# A fitted model's guesses for materials that may not exist (not first-principles results)

According to ML-HSE06, Y3AlSb4 [R3m] has a predicted band gap of 0.0 eV. At the ML-r2SCAN+rVV10 with HSE06 band edges level, RuAl(110) deposited on MgSiN2(010) shows an electron barrier of 2.9 eV. At the ML-r2SCAN+U level, YCu4Co3O12 [Im-3] shows a formation energy of -1.2 eV/atom. According to an ML model of a dielectric-dependent hybrid with spin–orbit coupling, the junction between NaSbO3 and Ag0.5K0.5NbO3 on LaGaO3(001) (remark: this method failed a lab check) has an electron barrier from the first layer into the second of 0.4 eV. According to ML-r2SCAN+rVV10, Cu2MgSiTe4(102) surface [I-42m] (from the bulk band edges) has an ionization potential of 5.1 eV. At the ML-r2SCAN level, BaHf7O15 [Pmmm] shows a shear modulus of 81 GPa. According to ML-r2SCAN+rVV10, the single-layer ZrS2/Re(10-10) interface has a unrelaxed work of separation of 2.7 J/m². According to ML-r2SCAN+U and HSE06, MgPb2F6 [P42/mnm] has a static dielectric constant of 15.